Estimates, from a fitted model

For each compound: ML-estimated ΔH_f [eV/atom]; ML-estimated Debye temperature Θ_D [kelvins]; ML-estimated volume per atom [Å³]
HoHg3 is -0.45 144 22.5
Ag3Te2 is -0.10 144 24.3
ScV3O9 is -2.7 368 15.47
AsPS3 is -0.24 195 24.4
Ba2Bi2 is -1.0 140 42.2
Cr(SF)2 is -1.7 317 15.95
CoIBr6 (Pnma, #62) is -0.33 119 33.1
TiGeIr2 is -0.68 265 14.45
K3GdS3 is -1.8 233 29.8
S0.6Se0.4 is 0.00 158 26.2
K(CuTe)2 is -0.49 177 25.5
BaN is -0.64 191 25.2
PrMn2 is -0.04 226 19.41
Sr2Bi2Se2S3 is -1.2 214 27.6
BiS0.5Se0.5I is -0.38 131 30.9
Ti2CoNi is -0.40 362 13.54